This document contains no calculations or measurements, only machine-learned estimates of what each named method would give. Some random noise has been added.

The predicted association energy (energy released on pairing, with all species neutral) for SiGe, ordered as zinc blende (the real alloy is random) with a single Sb atom replacing Si sitting right next to Re at a site normally held by Ge, using estimated HSE06, is 1.34 eV.
Estimated HSE06 predicts the binding energy (neutral pair relative to its separate neutral parts, positive if bound) for interstitial Pd directly beside substitutional Y on the Si site in Si to be 2.3 eV.
The short answer is that the estimated HSE06 pair binding energy (energy of the isolated neutral defects minus that of the neutral pair) for a substitutional Ba atom and substitutional F in adjacent positions in the Si (Fd-3m) lattice is 3.92 eV.
Note that the estimated HSE06 total binding energy (neutral cluster relative to all its separate neutral parts, positive if bound) for the B2CV complex in germanium is 0.1 eV.
Here the incremental interstitial binding energy for a vacancy whose nearest neighbours include four Sb in Si (Fd-3m) after capturing one Sc atom in an interstitial position (remark: all defects neutral) is given by estimated HSE06 as about 1.7 eV.
As for the Ru_i defect and H occupying one Ge site on neighbouring sites in SiGe, ordered as zinc blende (the real alloy is random), the defect-pair binding energy (all species neutral, positive for attraction) with estimated HSE06 comes out at 3.1 eV.
Method: estimated HSE06; property: neutral-pair binding energy; structure: SiGe (F-43m) with a single Mg atom replacing Si sitting right next to one Br atom in place of a host Ge atom; value: 2.6 eV.
Estimated HSE06 puts the interstitial binding energy (relative to the existing neutral cluster and a distant neutral interstitial, positive if bound) for a single Cu interstitial bound to the SV cluster in Ge at 3.2 eV.
Estimated HSE06 | SiGe containing the Sc_Si substitutional defect and Al occupying one Ge site as nearest neighbours | pair binding strength (energy by which the neutral pair lies below its separate neutral constituents) | 0.6 eV
Modelling the Ni_Si substitutional defect adjacent to Ru substituting for Si in silicon with estimated HSE06, one finds that the binding energy (drop in energy from two distant neutral defects to one neutral pair) is 1.0 eV.
The estimated HSE06 trapping energy (energy released when the neutral cluster binds one more neutral interstitial) for an extra Ti atom between lattice sites attached to a vacancy decorated with three Bi on adjacent substitutional sites in Si (Fd-3m) is 1.6 eV.
With exchange and correlation described by estimated HSE06, the pair binding energy (energy of the isolated neutral defects minus that of the neutral pair) for one Ca atom in place of a host Ge atom and Te at a site normally held by Ge side by side in Ge is 2.69 eV.
If estimated HSE06 is used for B substituting for Si and Hf substituting for Ge on neighbouring sites in SiGe (F-43m), the resulting binding energy (energy released when two neutral defects form a neutral pair) is about 0.86 eV.
Going by estimated HSE06, the total binding energy for a dopant-vacancy complex of composition S2Ga2V in germanium (remark: all defects neutral) should be 5.8 eV.
At the estimated HSE06 level, the neutral-pair binding energy (positive when the pair is more stable than its separate neutral parts) for substitutional Hf on the Si site directly beside one Hf atom in place of a host Si atom in silicon is about 2.3 eV.
With exchange and correlation described by estimated HSE06, the binding energy (cost of moving the two defects far apart, all species neutral) for a pair of adjacent defects in SiGe, ordered as zinc blende (the real alloy is random) comprising an interstitial F atom and an interstitial Pt atom is 1.3 eV.
